# Learned estimates of DFT results for materials that may not exist

With ML-r2SCAN meta-GGA, we obtain for Be2NiO3 (space group P42/mmc) an electronic part of the relative permittivity at the r²SCAN level of 4.36. With ML-r2SCAN meta-GGA, we obtain for triclinic Sc₂₃InB₈N₃₂ (space group P1, No. 1) an electronic part of the relative permittivity at the r²SCAN level of 7.33.